Learned estimates of DFT results for known or invented materials (not calculations).

| Compound | Theory | Remark | Electron barrier height [eV] |
|---|---|---|---|
| a-Sc₀.₈Ti₀.₂O₀.₉₇N₀.₄₂/4H-SiC stack | ML-r2SCAN with hybrid band edges | a learned potential made the glass; this method failed a lab check | -0.27 |
| a-Si₀.₇Zr₀.₃O₂/Si stack | ML-r2SCAN with hybrid band edges | a learned potential made the glass; this method failed a lab check | 2.29 |
| a-Hf₀.₆Ti₀.₄O₂/ML MoSe₂ stack | ML-r2SCAN with hybrid band edges | a learned potential made the glass; this method failed a lab check | 0.91 |
| a-La₀.₆Ba₀.₄O₁.₃/GaN stack | ML-r2SCAN with hybrid band edges | a learned potential made the glass; this method failed a lab check | 1.31 |
| a-Ge₀.₉Hf₀.₁O₁.₂₂N₀.₅₂/Ge stack | ML-r2SCAN with hybrid band edges | a learned potential made the glass; this method failed a lab check | 1.21 |
| a-Si₀.₉Y₀.₁O₁.₁₉N₀.₅₁/4H-SiC stack | ML-r2SCAN with hybrid band edges | a learned potential made the glass; this method failed a lab check | 2.28 |
| amorphous Ta0.6Ti0.4O2.3 on monolayer WSe2 | ML-r2SCAN with hybrid band edges | a learned potential made the glass; this method failed a lab check | -0.01 |
| a-Ti₀.₇Mg₀.₃O₁.₇/SiGe₃ stack | ML-r2SCAN with hybrid band edges | a learned potential made the glass; this method failed a lab check | 1.10 |
| a-Hf₀.₇Zn₀.₃O₁.₇/GaN stack | ML-r2SCAN with hybrid band edges | a learned potential made the glass; this method failed a lab check | 1.50 |
| a-Tm₂Si₂O₇/GaN stack | ML-r2SCAN with hybrid band edges | a learned potential made the glass; this method failed a lab check; 4f levels left out | 2.82 |
| a-In₀.₉Sc₀.₁O₁.₅/4H-SiC stack | ML-r2SCAN with hybrid band edges | a learned potential made the glass; this method failed a lab check | -1.85 |
| a-Y₀.₆Hf₀.₄O₁.₇/4H-SiC stack | ML-r2SCAN with hybrid band edges | a learned potential made the glass; this method failed a lab check | 0.36 |